Estimates from a network trained on simulations for materials that may not exist (not calculations)

Compound & Symmetry & Case & Functional & Migration barrier [eV] \\
\hline
Ga & Fm$\bar{3}$m & vacancy-mediated gallium self-diffusion, path: the easiest & ML-r2SCAN on a learned potential's paths & 0.22 \\
Pm$_{2}$Cu$_{3}$Si$_{3}$Ag$_{3}$Te$_{9}$S$_{3}$ & C2/c & vacancy-mediated silver self-diffusion, ion charge: 1, path: the easiest & ML-r2SCAN on a learned potential's paths & 0.44 \\
Sr$_{7}$Tb$_{14}$Al$_{2}$S$_{31}$ & P4mm & vacancy-mediated terbium self-diffusion, ion charge: 2, path: the easiest & ML-HSE06 on a learned potential's paths & 1.45 \\
YFeO$_{3}$ & R3c & vacancy-mediated oxygen self-diffusion, ion charge: -2, path: the easiest & ML-HSE06 on a learned potential's paths & 0.69 \\